Machine-learning estimates, not calculations

According to surrogate r2SCAN+rVV10, LaGa2 (0001) deposited on TaB2 (10-12) has a work of interfacial separation of 2.9 J m⁻².
At the surrogate r2SCAN+rVV10 level, MoC (10-10) deposited on Er (0001) shows a work of interfacial separation of 4.6 J m⁻².
At the surrogate r2SCAN+rVV10 level, NbRu (111) deposited on UO3 (100) (remark: this method failed a lab check: work of separation) shows a work of interfacial separation of 3.1 J m⁻².
According to surrogate r2SCAN+rVV10, NbSb2 (10-1) deposited on YRh2 (111) has a work of interfacial separation of 2.5 J m⁻².
At the surrogate r2SCAN+rVV10 level, Pnma SrNbO3(101) on P-43m Cu3NbSe4(100) (remark: this method failed a lab check: work of separation) shows a work of interfacial separation of 1.6 J m⁻².
According to surrogate r2SCAN+rVV10, LaRu2 (111) deposited on Pt2Ge3 (100) has a work of interfacial separation of 3 J m⁻².
At the surrogate r2SCAN+rVV10 level, SrTl (111) deposited on Pd3Sn (111) shows a work of interfacial separation of 2.2 J m⁻².
At the surrogate r2SCAN+rVV10 level, LiPb (11-20) deposited on NdPdBi (110) (remark: this method failed a lab check: work of separation) shows a work of interfacial separation of 1.3 J m⁻².
At the surrogate r2SCAN+rVV10 level, WTe2 (001) deposited on hexagonal CdSe (10-10) (remark: this method failed a lab check: work of separation) shows a work of interfacial separation of 0.3 J m⁻².
At the surrogate r2SCAN+rVV10 level, P63/mmc Mg(0001) on P63/mmc BaAgSb(0001) (remark: this method failed a lab check: work of separation) shows a work of interfacial separation of 0.4 J m⁻².
At the surrogate r2SCAN+rVV10 level, DyH2 (111) deposited on TaN (11-20) [P-6m2] shows a work of interfacial separation of 2.5 J m⁻².
At the surrogate r2SCAN+rVV10 level, body-centered cubic W (110) deposited on TiH2 (112) shows a work of interfacial separation of 3.3 J m⁻².
At the surrogate r2SCAN+rVV10 level, TaNi3 (001) deposited on ScPt3 (111) shows a work of interfacial separation of 4.2 J m⁻².
According to surrogate r2SCAN+rVV10, V3Si (100) deposited on TmIn3 (100) has a work of interfacial separation of 3.2 J m⁻².
At the surrogate r2SCAN+rVV10 level, Zr3AlN (001) deposited on rhombohedral CuAlO2 (01-12) (remark: this method failed a lab check: work of separation) shows a work of interfacial separation of 2.2 J m⁻².
According to surrogate r2SCAN+rVV10, ScB2 (10-11) deposited on Yb (100) has a work of interfacial separation of 2.1 J m⁻².
According to surrogate r2SCAN+rVV10, hexagonal Co (10-10) deposited on Ta2Ni (211) has a work of interfacial separation of 5.2 J m⁻².
At the surrogate r2SCAN+rVV10 level, Ca (110) deposited on CuAlSe2 (101) (remark: this method failed a lab check: work of separation) shows a work of interfacial separation of 1.6 J m⁻².
At the surrogate r2SCAN+rVV10 level, Ni2In3 (01-11) deposited on ZrNi3 (0001) shows a work of interfacial separation of 2.8 J m⁻².
At the surrogate r2SCAN+rVV10 level, Ti8C5 (0001) deposited on TaP (101) shows a work of interfacial separation of 4.6 J m⁻².
At the surrogate r2SCAN+rVV10 level, Os (10-10) deposited on MnPt (001) shows a work of interfacial separation of 5.1 J m⁻².
According to surrogate r2SCAN+rVV10, Fd-3m Ge(111) on R-3m Cs2O(0001) has a work of interfacial separation of 0.6 J m⁻².
According to surrogate r2SCAN+rVV10, HoHg (100) deposited on GaP (100) (remark: this method failed a lab check: work of separation) has a work of interfacial separation of 3.3 J m⁻².
According to surrogate r2SCAN+rVV10, Ar (111) deposited on Sr2NBr (10-14) has a work of interfacial separation of 0.1 J m⁻².